Values estimated by a neural network for real and hypothetical materials.

ML-r2SCAN gives hexagonal Bi-Fe-Rh compound Bi2FeRh3 (#194) a ρλ along the most favorable axis of 19 ×10⁻¹⁶ Ω m².
ML-r2SCAN gives Y6InGaIr (I-4m2) a ρλ along the most favorable axis of 38 ×10⁻¹⁶ Ω m².
ML-r2SCAN gives MnZn15Cu5Au12 (Cmmm) a ρλ along the most favorable axis of 11 ×10⁻¹⁶ Ω m².
ML-r2SCAN gives MnCo2Rh6 (P-31m) a ρλ along the most favorable axis of 8 ×10⁻¹⁶ Ω m².
ML-r2SCAN predicts that tetragonal Ca-Cu-Au-Bi compound CaCuAuBi (#129) has a ρλ along the most favorable axis of 14 ×10⁻¹⁶ Ω m².
ML-r2SCAN predicts that orthorhombic NbFeSi2 (niobium iron silicide) (#55) has a ρλ along the most favorable axis of 23 ×10⁻¹⁶ Ω m².
ML-r2SCAN gives tetragonal Sc-Li-Zn compound ScLi4Zn (#123) a ρλ along the most favorable axis of 13 ×10⁻¹⁶ Ω m².
ML-r2SCAN predicts that trigonal Ba-Rh compound BaRh8 (#157) has a ρλ along the most favorable axis of 7 ×10⁻¹⁶ Ω m².
ML-r2SCAN predicts that tetragonal Ba8InP12Pt3 (#123) has a ρλ along the most favorable axis of 33 ×10⁻¹⁶ Ω m².
ML-r2SCAN gives triclinic ScZnCo4Ni14Ru4 (#2) a ρλ along the most favorable axis of 12 ×10⁻¹⁶ Ω m².
ML-r2SCAN predicts that monoclinic Ba-Ag-Ga compound BaAg3Ga2 (#12) has a ρλ along the most favorable axis of 15 ×10⁻¹⁶ Ω m².
ML-r2SCAN predicts that triclinic Y3BSe2 (#2) has a ρλ along the most favorable axis of 66 ×10⁻¹⁶ Ω m².
ML-r2SCAN predicts that tetragonal CoIr7Pd28Rh4Au24 (#139) has a ρλ along the most favorable axis of 10 ×10⁻¹⁶ Ω m².
ML-r2SCAN gives monoclinic B3InO3 (#12) a ρλ along the most favorable axis of 27 ×10⁻¹⁶ Ω m².
ML-r2SCAN predicts that TiZn8Pt6 (R-3) has a ρλ along the most favorable axis of 16 ×10⁻¹⁶ Ω m².
ML-r2SCAN predicts that tetragonal Hf-Ti-Au compound HfTiAu (#123) has a ρλ along the most favorable axis of 18 ×10⁻¹⁶ Ω m².